Calculated results with some random noise added

Crystal; Case; Functional; Complex binding energy with E_F at the conduction band's bottom [eV]
Ge-I; nearest-neighbor pair of a fluorine interstitial and sulfur at a germanium site; approximate HSE06; 0.79